# Machine-learning estimates for real and hypothetical materials

Within ML-r²SCAN, AlCu<sub>8</sub>MnNi<sub>8</sub> (space group I4/mmm) (remark: without LO-TO splitting) is found to have a highest phonon wavenumber at q = 0 (without LO–TO splitting) of 317 cm^-1.
Within ML-r²SCAN, a (001) slab of GeO<sub>2</sub> (space group Pnma) is found to have a γ<sub>surf</sub> of 0.8 J m⁻².